According to ML-DFT-r2SCAN, MnRh4 (Pmma) has a second-order elastic constant C66 of 135.4 GPa.
According to ML-DFT-r2SCAN, TmRu2Ge2 (I4/mmm) has an ε2 at 2 eV excluding the intraband (Drude) term of 15.4.